ML estimates (not simulated directly).

| Formula | Symmetry | Functional | G [GPa] |
|---|---|---|---|
| C2NbNi2Ti3 | R-3m, No. 166 | ML-DFT-PBEsol | 81 |